Machine-learning estimates, not calculations

estimated HSE06 run on 4H-SiC, substitutional Ge on the Si sublattice paired with substitutional Sn on the C sublattice finished: binding energy (attraction positive) for Ge_Si(0) + Sn_C(+2) → Ge_Si–Sn_C(+2) = -0.06 eV
surrogate HSE06 run on crystalline InGaZnO4, with Ga and Zn ordered in rows, interstitial F adjacent to Hf on the Zn sublattice finished: binding energy (positive if they attract) (Hf_Zn(+2) + F_i(0) → Hf_Zn–F_i(+2)) = 0.38 eV
ML-estimated HSE06 run on alpha-Al2O3 [R-3c], Ta on the Al site beside Li on the Al site finished: energy lowering upon pairing, Li_Al(-1) + Ta_Al(+2) → Li_Al–Ta_Al(+1) = 1.42 eV
ML-predicted HSE06 run on diamond (C), O on C's site next to interstitial Fe finished: pair binding energy at total charge -1 = 4.92 eV
ML-estimated HSE06 run on bixbyite In2O3, complex of tungsten on the indium site and interstitial potassium finished: charge-conserving binding energy for W_In(+3) + K_i(+1) + e⁻ → W_In–K_i(+3) = -0.69 eV
surrogate HSE06 run on HfZrO4 [Pc], complex of Y substituting for Hf and a V_Hf vacancy, an ordered alloy finished: equilibrium binding energy at the conduction band's bottom = -0.45 eV
ML-estimated HSE06 run on hafnon, HfSiO4, B-on-Si substitution directly beside Se substituting for O finished: binding energy (positive if they attract) (between neutral defects) = 2.35 eV
ML-predicted HSE06 run on wurtzite GaN [P63mc], 1NN complex of a single C atom replacing N with substitutional Ga on the N site finished: binding energy of the -2 complex = -0.08 eV
ML-estimated DFT-HSE06 run on 2H-MoS2 [P63/mmc], Li on Mo's site next to interstitial vanadium (V, which isn't a vacancy) finished: association energy (p-type limit, EF = Ev, positive if bound) = 1.82 eV
surrogate HSE06 run on zinc-blende CdTe, complex of a single Li atom replacing Cd and O substituting for Te at nearest-neighbour separation finished: charge-neutral pair binding energy = 0.34 eV
estimated HSE06 run on diamond cubic Si [Fd-3m], Ti in place of one Si atom next to interstitial Si finished: complex binding energy with E_F at the valence band's top = 0.92 eV
estimated HSE06 run on CaF2 [Fm-3m], nearest-neighbor pair of C in place of one F atom and C on the Ca site finished: charge-conserving binding energy for C_Ca(+2) + C_F(+2) → C_Ca–C_F(+4) = 2.8 eV
estimated HSE06 run on m-ZrO2, extra K atom between lattice sites with Si substituting for Zr as its nearest neighbour finished: binding energy (positive if they attract) (Fermi level at the conduction band's bottom) = 0.38 eV
ML-predicted HSE06 run on cassiterite (SnO2), complex of carbon substituting for oxygen and a chromium atom at an interstitial site finished: binding energy (positive if they attract) (C_O(+5) + Cr_i(+3) → C_O–Cr_i(+8)) = -3.02 eV
ML-estimated HSE06 run on monoclinic HfO2 [P21/c], first-neighbour pair formed by the F-on-O substitution and the Li_i defect finished: association energy for F_O(-1) + Li_i(-1) → F_O–Li_i(-2) = 0.57 eV
ML-estimated HSE06 run on zinc-blende GaAs, single Ga vacancy in the first coordination shell of Sc on the Ga sublattice finished: binding energy with pair and constituents neutral = 0.14 eV
ML-estimated HSE06 run on wurtzite AlN, complex of an extra, interstitial H atom and a Li_i interstitial finished: binding energy (positive if they attract) (between neutral defects) = 4.19 eV
surrogate HSE06 run on zinc-blende BN, complex of oxygen on the nitrogen site and a Se_N substitution finished: pair binding energy (O_N(-1) + Se_N(+1) → O_N–Se_N(0)) = 1.72 eV
ML-estimated HSE06 run on β-Ga2O3 [C2/m], F_O-La_Ga pair finished: binding energy (positive if they attract) (F_O(+1) + La_Ga(0) → F_O–La_Ga(+1)) = 0.25 eV
ML-estimated HSE06 run on Ge-I, first-neighbour pair formed by a single Sn atom replacing Ge and Fe substituting for Ge finished: binding energy associated with Fe_Ge(0) + Sn_Ge(0) → Fe_Ge–Sn_Ge(0) = 0.02 eV
ML-estimated HSE06 run on zinc-blende BAs, Zn on B's site next to a vacancy of B finished: binding energy (positive if they attract) (between neutral defects) = 0.94 eV
ML-HSE06 run on rutile (TiO2), K interstitial immediately neighbouring one Ga atom in place of a host Ti atom finished: fixed-charge binding energy (q = 0) = 0.19 eV
ML-estimated HSE06 run on rhombohedral LaAlO3, Na_La substitution beside C on the La site finished: pair binding energy at total charge +2 = 1.05 eV
estimated HSE06 run on zircon, ZrSiO4, Al at a site normally held by Si in the first coordination shell of S substituting for O finished: complex binding energy with E_F at the valence band's top = 3.1 eV